These calculated values have been blurred a little, so none is exact.

Approximate r2SCAN (VASP, on a learned potential's structure, coarse mesh) | a Σ3(111) grain boundary in Mo with its roomy atom taken out | segregation energy per defect | -3.1 eV
For the second structural variant of the Σ19(331) boundary in copper with carbon segregated to interstitial position 1, approximate DFT (r2SCAN) gives the segregation energy per defect as -0.80 eV.
For the segregation energy per defect of a Σ27(115) CSL boundary in rhodium with interstice 1 occupied by F and the host atom at the large-volume site replaced by Cl, approximate r2SCAN (Ansatz, relaxing) yields -2.23 eV.
What does approximate r2SCAN (VASP, on a learned potential's structure, cutoff ev: 450, mesh ang: 32, semicore: True) give for the segregation energy per defect of the Mo Σ9(114) GB with O and C interstitials at sites 1 and 3, respectively? -2.2 eV.
Modelling the N-doped Mo Σ3(111) GB (substitution at the open site, 2-fold cell) with approximate DFT (r2SCAN), one finds that the segregation energy per defect is about -1.56 eV.
System: the C-segregated Σ5(310) boundary in Co (interstitial position 1); functional: approximate r2SCAN (VASP); segregation energy per defect: about -1.0 eV.
Within the approximate DFT (r2SCAN) approximation, the segregation energy per defect for the C-doped Mo Σ9(114) grain boundary (interstitial site 1) takes the value -2.3 eV.
For the O-doped Mo Σ11(332) GB (interstitial site 2), we find the approximate DFT (r2SCAN) segregation energy per defect to be about -2.3 eV.
Estimated segregation energy per defect for a Ru (20-23) grain boundary with C at interstitial site 3, substitutional S at the loose site and a vacancy at the tight site (approximate r2SCAN (Ansatz, on a learned potential's structure, coarse mesh)): about -1.40 eV.
Applied to the C-doped Mo Σ3(112) grain boundary (interstitial site 1), approximate LDA (Quantum ESPRESSO, on a learned potential's structure) gives the segregation energy per defect as -2.10 eV.
For the segregation energy per defect for a Mo Σ3(112) grain boundary with C at interstitial site 2 (3-fold supercell), the approximate DFT (r2SCAN) value is -1.42 eV.
The approximate DFT (r2SCAN) result for the segregation energy per defect of a Σ3(111) grain boundary in Cu with O for its tight atom, in a 7-fold cell is 0.59 eV.
